ML estimates for materials that may not exist (not calculations):

crystal; space group; system; functional; remark; result
Ti4MnGa2Zr (201) surface; P4/mmm; -; ML-DFT-r2SCAN; -; surface energy 1.9 J/m2
Os (0001) in contact with NaTaO3 (010); -; -; ML-r2SCAN+rVV10 with HSE06 band edges; -; electron injection barrier 0.7 eV
I4/mmm In(101) on I4/mmm Ca4Sb2O(001); -; -; ML-r2SCAN+rVV10 with HSE06 band edges; this method failed a lab check; electron injection barrier 0.6 eV
FeV6Zn; P4/mmm; -; ML-DFT-r2SCAN; -; predicted energy band gap 0.0 eV
LaAsSe3; Ama2; temperature: 300 K; ML-r2SCAN+rVV10; -; lattice contribution to thermal conductivity in the isotopically pure limit 0.7 W m⁻¹ K⁻¹
BaMgAsCl; P4/nmm; As_Cl center; ML-r2SCAN with HSE06 band edges; further charges may be stable; (+/0) donor level above the valence band 0.6 eV
Ag2BeSiSe4; I-4; P on Si's site; ML-DFT-HSE06; further charges may be stable; (0/-) acceptor level above the valence band 1.8 eV
Al4SnSb2Te; P-42m; -; ML-r2SCAN, quasi-harmonic to first order; -; average linear CTE at 300 K (r2SCAN) 5 10⁻⁶/K
PdTiTe4; P2/m; (11-1) surface; ML-DFT-r2SCAN; -; surface energy 0.2 J/m2
a-Ge20Sb24Se56 (at.%); -; -; ML-r2SCAN+rVV10; a learned potential made the glass; formation energy E_f -0.2 eV per atom
HgRhF6; R-3; Si_Rh center, in the growth regime where the defect forms most readily; ML-r2SCAN with HSE06 band edges; further charges may be stable; defect formation enthalpy with the Fermi energy at midgap 1.6 eV
Al3Si4Sb3; P1; -; ML-r2SCAN+rVV10; -; bulk modulus B0 67 GPa
Ca2Co2AsP4; Pm-3m; -; ML-DFT-r2SCAN; -; ħω_p 3.8 eV
a-As13Te23Se64 (at.%); -; -; ML-r2SCAN+D3; a learned potential made the glass; energy of formation 0.1 eV per atom
ThIrIn (11-22) surface; P-62m; -; ML-DFT-r2SCAN; -; workfunction 3.6 eV
Li2YScS4; P2/m; V_S center, in the growth regime where the defect forms most readily; ML-r2SCAN with HSE06 band edges; further charges may be stable; defect formation enthalpy with the Fermi energy at midgap 0.0 eV
hafnium (Hf); P63/mmc; dilute Ta solute; ML-DFT-r2SCAN; -; solution energy E_sol (elemental solute reference) 0.7 eV
a-(Nb2O5)0.379(TiO2)0.262(ZnO)0.262(ZrO2)0.097; -; -; ML-r2SCAN with HSE06's shift; "a learned potential made the glass; this method failed a lab check"; predicted band gap energy by the Tauc method 4.2 eV
Hf3PdAs7 (100) surface; P21/m; -; ML-DFT-r2SCAN; -; ΔE_OOH* (r2SCAN) 2.8 eV
amorphous Sr39Al29As27Y5 oxide; -; -; an ML model of a learned potential; -; density (d) 3.9 g/cm3
a-Tb0.7Nd0.3O1.5 on GaN; -; -; ML-r2SCAN with hybrid band edges; "a learned potential made the glass; this method failed a lab check; 4f levels left out"; CBM of Tb0.7Nd0.3O1.5 relative to GaN 1.3 eV
a-(HfO2)0.615(TiO2)0.286(Lu2O3)0.066(Sc2O3)0.033; -; -; ML-r2SCAN+rVV10; a learned potential made the glass; Young's modulus E 138 GPa
Hf5ZnCo2Ge2C2; P-6m2; Zn and C on each other's sites, charge: 0; ML-DFT-r2SCAN; -; close anti-site pair energy 2.8 eV
Sn (100)/ML GaSe junction; -; -; ML-r2SCAN+rVV10; -; unrelaxed W_sep 0.3 J/m2